About these data: all values are estimated by a machine-learned model of the named method and are neither calculated nor measured. Some random noise has been added.

ML-HSE06 pair binding energy (energy of the isolated neutral defects minus that of the neutral pair) for the 1NN complex of an extra Zr atom between lattice sites with the Br_O substitutional defect in quartz-type GeO2: -0.1 eV.
Modelling a defect pair in CeO2 (Fm-3m) with an extra Sc atom between lattice sites next to one C atom in place of a host O atom with ML-HSE06, one finds that the pair binding strength (energy by which the neutral pair lies below its separate neutral constituents) is about 2.6 eV.
Property: defect-defect binding energy; system: a single Pd interstitial next to interstitial W in zinc-blende AlAs (remark: all defects neutral); ML-HSE06 value: about 1.5 eV.
We consider one Zn atom in place of a host W atom directly beside a single Sn atom replacing W in bulk 2H-WSe2, for which the ML-HSE06 binding energy (separated minus paired, all defects neutral) is 1.1 eV.
